To the reader: each result here is what a machine-learned model estimates the named functional would give, not a calculation or measurement. Some random noise has been added.

The ML-predicted HSE06 hybrid DFT functional places the binding energy E_b (neutral pair from neutral constituents, energy released on pairing) for a complex of a substitutional Ru impurity at the Si site and a substitutional In impurity at the Si site (RuSi–InSi) in zinc-blende Si0.5Ge0.5 (ordered arrangement of the alloy atoms) at 0.4 eV.
Within the ML-predicted r2SCAN meta-GGA approximation, the segregation energy (negative when the best interface site is more stable than a site inside the semiconductor) for an interstitial copper atom at the interface between ErAs (rock salt) and Si (001) (remark: an idealized interface) takes the value about -2.05 eV.
Entry for single-layer MoS2 containing carbon on the S sublattice and selenium occupying one S site as nearest neighbours: ML-predicted HSE06 hybrid DFT binding energy (separated minus paired, all defects neutral) = about 0.5 eV.
The ML-predicted HSE06 hybrid DFT number for the binding energy (positive if they attract) (between neutral defects) of a vacancy of Ce next to Sn on Ce's site in ceria (CeO2) (Fm-3m) is 1.2 eV.
The ML-predicted r2SCAN meta-GGA result for the segregation energy per dopant atom of the IrGa/SiGe (110) interface with one niobium atom in an interstitial position (remark: an idealized interface) is -2.65 eV.
The ML-predicted HSE06 hybrid DFT result for the complex binding energy for neutral defects (isolated defects minus complex) of Sb on Zn's site next to interstitial S in wurtzite ZnO (P63mc) is 2.1 eV.
Using ML-predicted r2SCAN+rVV10, we find that the relaxed separation work (lower of the values for leaving the impurity on the film or on the substrate) for Ni (001) deposited over 0.69 ML of phosphorus on BiOCl (001) (remark: this method failed a lab check: a work of adhesion's change between two substrates) is 0.5 J/m2.
